The numbers that follow are not calculations or measurements: all are machine-learned estimates of what the specified method would give. Some random noise has been added.

Estimated r2SCAN+rVV10 predicts the interfacial work of separation for Re(0001) on tugarinovite-type MoO2(010) with H at a dose of 1.4e15 cm^-2 trapped beneath the film (remark: this method has passed no lab check, and failed one on pairs that react) to be 0.6 J/m2.
For the bulk-to-interface transfer energy (dopant energy at the best interface site minus that in the semiconductor) for the C interstitial at the interface of CoSi on SiGe(110) (remark: an idealized interface), the estimated r2SCAN value is -2.40 eV.
The table lists the estimated HSE06 neutral-state binding energy for an extra Ag atom between lattice sites directly beside a substitutional Mo atom in silicon as about 3.02 eV.
With exchange and correlation described by estimated HSE06, the binding energy (separated minus paired, all defects neutral) for the nearest-neighbour configuration of a vacant lattice site and a substitutional Sr atom in germanium is about 3.0 eV.
We consider a complex of substitutional Ti on the Si site and P on the Si sublattice at nearest-neighbour separation in zircon, ZrSiO4, for which the estimated HSE06 association energy (energy released on pairing, with all species neutral) is 0.8 eV.
Our estimated HSE06 estimate of the neutral-pair binding energy for the 1NN complex of the Ni_Ge substitutional defect with substitutional Zn on the Ge site in germanium is 0.3 eV.
For an interstitial Mn atom with substitutional Ta on the Si site as its nearest neighbour in SiGe, we find the estimated HSE06 binding energy (separated minus paired, all defects neutral) to be 1.2 eV.
Property: relaxed adhesion energy (work per area to split the interface, minimized over which surface keeps the impurity); system: Ta(110) on Ti-ended Ti2AlN(0001) (211 MAX structure) with H at a dose of 7.8e14 cm^-2 trapped beneath the film (remark: this method has passed no lab check, and failed one on pairs that react); estimated r2SCAN+rVV10 value: 4.0 J/m2.
Here the binding energy (cost of moving the two defects far apart, all species neutral) for one Cl atom in an interstitial position and the S interstitial on neighbouring sites in La2O3 (P-3m1) is given by estimated HSE06 as 0.8 eV.
Next is Os(0001) deposited over a sheet density of 9.6e14 S atoms per cm² on caesium chloride-type RuSi(110) (remark: not checked against measurements), where estimated r2SCAN puts the work of separation (relaxed separated slabs minus the joined interface, per unit area, with the impurity on its preferred side) at about 0.5 J/m².
Next is the Ag(111)/anti-rutile-type Ti2N(101) junction incorporating S at a dose of 6.2e14 cm^-2 (remark: this method has passed no lab check, and failed one on pairs that react), where estimated r2SCAN+rVV10 puts the interfacial work of separation at about 1.1 J/m2.
The relaxed work of separation that estimated r2SCAN assigns to Cr(110) on anti-CdI2-type Ta2C(0001) with B impurities at 9.8e14 cm⁻² between them (remark: not checked against measurements) is 5.9 J/m².
